Approximate values: calculated results with some random noise added.

As for C on Ga's site next to F on N's site in wurtzite GaN (P63mc), the binding energy (positive if they attract) (between neutral defects) with approximate DFT-HSE06 comes out at 1.85 eV.
For Al(001) deposited on Li-terminated γ-LiAlO2-structured LiAlO2(101) (remark: this method failed a lab check: a work of adhesion's change between two substrates), the approximate r2SCAN+rVV10 work of separation is about 1.0 J/m².
Question: For N incorporated on the O sublattice complexed with W incorporated on the Hf sublattice (NO–WHf) in Hf1 O4 Zr1 (Pc, long-range-ordered alloy) (remark: a level of N_O–W_Hf may be missing), what is the binding energy (positive if they attract) (N_O(-1) + W_Hf(0) → N_O–W_Hf(-1)) in approximate DFT-HSE06? Answer: about 0.22 eV.
Note that the approximate HSE06 with spin–orbit coupling hole barrier from the first layer into the second for MgSe0.9375Te0.0625/ZnSe0.3125Te0.6875 on MgSe0.9375Te0.0625(001) is about -1.4 eV.
We consider Pb_Ge or Pb_Si at the Si0.75Ge0.25/Si(110) interface (1.19×10¹⁴ atoms/cm²) (remark: the alloy is an ordered stand-in), for which the approximate DFT-r2SCAN shift of the band offsets (Si0.75Ge0.25 less Si) is 0.0 eV.
System: Mn_Al or Mn_Ga at the Al0.5Ga0.5As/GaAs(001) interface (1.56×10¹⁴ atoms/cm²); functional: approximate DFT-r2SCAN; energy relative to the main interface site (in place of Al, in the interior of Al0.5Ga0.5As): 0.09 eV.
In the approximate DFT-r2SCAN description of Zn_i diffusion in B1 N1 (P63/mmc, hexagonal, neutral charge state), the migration barrier (within the (0 0 1) plane) is 0.1 eV.
Note on Co2Si/Si(100), with interfacial Au (remark: this method failed its lab check): hole barrier with approximate r2SCAN with HSE06 band edges is about 0.98 eV.
